Calculated results with some random noise added

According to approximate HSE06, the Y-on-Hf substitution paired with Y at a site normally held by Hf at nearest-neighbour distance in baddeleyite-type HfO2 has a position of the 0/-1 level above the VBM of 0.37 eV.